Machine-learning estimates, not calculations

We ran ML-r2SCAN+rVV10 on the interface between Ti(0001) and LaOBr(001) (remark: this method failed a lab check: a work of adhesion's change between two substrates) and found that its work of separation W_sep is 0.76 J m⁻².
When CoSn(0001) deposited on NbAs2(20-1) is calculated with ML-r2SCAN+rVV10, the work of separation W_sep is 2.76 J m⁻².
When P63/mmc VP(10-10) on P63mc AlN(10-10) is calculated with ML-r2SCAN+rVV10 (remark: this method failed a lab check: work of separation), the work of separation W_sep is 1.26 J m⁻².
When the interface between Ag(001) and CeO2(110) is calculated with ML-r2SCAN+rVV10 (remark: this method failed a lab check: a work of adhesion's change between two substrates), the work of separation W_sep is 0.94 J m⁻².
When HfGe2(001) deposited on ZrS3(001) is calculated with ML-r2SCAN+rVV10 (remark: this method failed a lab check: work of separation), the work of separation W_sep is 0.72 J m⁻².
We ran ML-r2SCAN+rVV10 on I4/mmm Gd2BiO2(001) on P213 PdGa(110) and found that its work of separation W_sep is 2.54 J m⁻².
We ran ML-r2SCAN+rVV10 on the interface between Mg(0001) and NbSi2(11−21) (remark: this method has passed no lab check, and failed one on pairs that react) and found that its work of separation W_sep is 2 J m⁻².
When Cu2SnTe3(010) deposited on CoPt(001) is calculated with ML-r2SCAN+rVV10, the work of separation W_sep is 2.18 J m⁻².
When IrSi(011) deposited on SiS2(010) is calculated with ML-r2SCAN+rVV10 (remark: this method failed a lab check: work of separation), the work of separation W_sep is 0.31 J m⁻².
We ran ML-r2SCAN+rVV10 on CaTi2O4(021) deposited on HoHg(110) and found that its work of separation W_sep is 2.78 J m⁻².
When Sb2Te(0001) deposited on CuMnAs(001) is calculated with ML-r2SCAN+rVV10, the work of separation W_sep is 1.42 J m⁻².
When KSmS2(10-11) deposited on BaAgSb(10-12) is calculated with ML-r2SCAN+rVV10, the work of separation W_sep is 0.57 J m⁻².
When the interface between Pt(001) and Ta-terminated Ta2N(0001) is calculated with ML-r2SCAN+rVV10 (remark: this method has passed no lab check, and failed one on pairs that react), the work of separation W_sep is 7.04 J m⁻².
We ran ML-r2SCAN+rVV10 on NiB(010) deposited on AgInSe2(110) (remark: this method failed a lab check: work of separation) and found that its work of separation W_sep is 1.03 J m⁻².
We ran ML-r2SCAN+rVV10 on PbTe(110) deposited on BAs(110) and found that its work of separation W_sep is 0.95 J m⁻².
We ran ML-r2SCAN+rVV10 on BP(110) deposited on Bi2Te3(0001) and found that its work of separation W_sep is 0.32 J m⁻².
When InOF(100) deposited on ZnSiAs2(110) is calculated with ML-r2SCAN+rVV10, the work of separation W_sep is 1.19 J m⁻².
When the interface between Hf(0001) and AlF3(11−20) is calculated with ML-r2SCAN+rVV10 (remark: this method failed a lab check: a work of adhesion's change between two substrates), the work of separation W_sep is 1.13 J m⁻².
We ran ML-r2SCAN+rVV10 on ScB2(0001) deposited on cubic GeTe(110) (remark: this method failed a lab check: work of separation) and found that its work of separation W_sep is 2.32 J m⁻².
When Pm-3m RuAl(110) on F-43m BN(110) is calculated with ML-r2SCAN+rVV10 (remark: this method failed a lab check: work of separation), the work of separation W_sep is 2.36 J m⁻².
We ran ML-r2SCAN+rVV10 on Fm-3m TaC(100) on I-42d CuAlTe2(110) (remark: this method failed a lab check: work of separation) and found that its work of separation W_sep is 0.76 J m⁻².
We ran ML-r2SCAN+rVV10 on Pm-3m TbMg(100) on Pnnm OsP2(101) (remark: this method failed a lab check: work of separation) and found that its work of separation W_sep is 3.55 J m⁻².
We ran ML-r2SCAN+rVV10 on Nb3Se4(10-10) deposited on Nb2Se(001) and found that its work of separation W_sep is 1.04 J m⁻².
We ran ML-r2SCAN+rVV10 on Cmcm ScSi(010) on P63/mcm Ti5Si3(10-11) and found that its work of separation W_sep is 2.8 J m⁻².